Estimated by a model fitted to DFT

Formula  Theory  W_sep [J/m^2]
Sn(100) [I41/amd]/MoC(11-20) [P-6m2] junction  estimated r²SCAN+rVV10  2.49
W(100) [Im-3m]/Ni(111) [Fm-3m] junction  estimated r²SCAN+rVV10  5.44
I-42d CuGaSe2(101) on P42/mnm MnO2(110)  estimated r²SCAN+rVV10  1.17
SnO2(110) [P42/mnm]/Na2PtO2(010) [Immm] junction  estimated r²SCAN+rVV10  1.07
WC(11-20) [P-6m2]/Ag3Sn(001) [Pmmn] junction  estimated r²SCAN+rVV10  2.45
ZrAl3(001) [I4/mmm]/Zr5Si3(10-10) [P63/mcm] junction  estimated r²SCAN+rVV10  3.36
Ir(100) [Fm-3m]/Ti2N(110) [P42/mnm] junction  estimated r²SCAN+rVV10  6.1
Ca3PN(100) [Pm-3m]/CaS(100) [Fm-3m] junction  estimated r²SCAN+rVV10  0.81